# Learned estimates of DFT results for possibly hypothetical materials (not simulated directly)

O7 Pa1 Si1 V1 (P213), vanadium self-interstitial, under the most favorable growth conditions for the defect by ML-r2SCAN with HSE06 band edges (remark: further charges may be stable) -> midgap formation energy 0.78 eV
P212121 KAs(001)/C2/m Gd3BiO3(100) by ML-r2SCAN+rVV10 with HSE06 band edges (remark: 4f levels left out) -> valence band offset E_v(film) − E_v(substrate) -1.22 eV
α-In2Se3 monolayer (tetrahedral indium down)/molybdenum disilicide (110) by ML-r2SCAN+rVV10 with HSE06 band edges (remark: this method failed a lab check) -> E_c − E_F at the interface 0.15 eV
cobalt aluminide (110) on baryte-structured barium sulfate (001) by ML-r2SCAN+rVV10 (remark: this method failed a lab check) -> interfacial work of separation 0.45 J/m2
Hf1 Li2 Se3 (C2/m) by ML-r²SCAN -> ΔE_f -1.56 eV per atom
interface of β-AlInxGa1−xO3 (x = 0.25) with β-Ga2O3, pseudomorphic on β-Al0.25Ga1.75O3(010) by an ML model of a dielectric-dependent hybrid with spin–orbit coupling (remark: this method failed a lab check) -> valence band offset E_v(first layer) − E_v(second layer) -0.06 eV
Ba3 Be2 Ca4 Ge2 O13 (C2/c) by ML-r²SCAN (remark: without LO-TO splitting) -> highest optical phonon frequency at Γ 867 cm⁻¹
Cu2 Ni1 S2(100) surface (P-421m) by ML-r²SCAN -> WF 5.35 eV
Ag2 Al3 As2 Be2 Cu1 O14(001) surface (P-1) by ML-r²SCAN -> surface energy γ 0.86 J/m2
monolayer Sb2Te3 on Re(10-10) by ML-r2SCAN+rVV10 with HSE06 band edges (remark: this method failed a lab check) -> E_c − E_F at the interface -0.10 eV
Rb2ClF·2H2O (Pmm2), oxygen-site vacancy, under the most favorable growth conditions for the defect by ML-r2SCAN with HSE06 band edges (remark: further charges may be stable) -> midgap formation energy 1.19 eV
Pd3 Pt1 Sn1 (Pnma) by ML-r²SCAN -> ΔE_f -0.39 eV per atom